Estimates for ideal, clean interfaces

| Formula | Method | Remark | Result |
|---|---|---|---|
| PdCoO2(01−12) (delafossite structure) with a W(110) overlayer | ML-estimated r2SCAN+rVV10 | this method has passed no lab check, and failed one on pairs that react | work of separation (WoS) 3.6 J m-2 |
| P-3m1 Co2AlSi2(01-11)/P4mm PbTiO3(100) junction | ML-estimated r2SCAN+rVV10 | this method failed a lab check: work of separation | work of interfacial separation 1.55 J m-2 |
| P-3m1 TiSe2(0001)/I4/mmm Y2BiO2(101) junction | ML-estimated r2SCAN+rVV10 | - | work of interfacial separation 1 J m-2 |
| PbF2(110) (fluorite structure) with an Al3Sc(111) overlayer | ML-estimated r2SCAN+rVV10 | this method failed a lab check: a work of adhesion's change between two substrates | work of separation (WoS) 0.92 J m-2 |
| I-42m Ag2ZnSnS4(001)/P-4m2 AlInP2(112) [zincblende (110)] junction | ML-estimated r2SCAN+rVV10 | - | work of interfacial separation 0.55 J m-2 |
| Cmcm HfTe5(010) on P63/mmc PdTe(10-11) | ML-estimated r2SCAN+rVV10 | - | work of interfacial separation 0.53 J m-2 |
| P63/mmc NbSe2(0001)/Cmcm NiB(110) junction | ML-estimated r2SCAN+rVV10 | - | work of interfacial separation 1.55 J m-2 |
| NiSi(111) (MnP structure) with a CuPd(110) overlayer | ML-estimated r2SCAN+rVV10 | this method has passed no lab check, and failed one on pairs that react | work of separation (WoS) 3.54 J m-2 |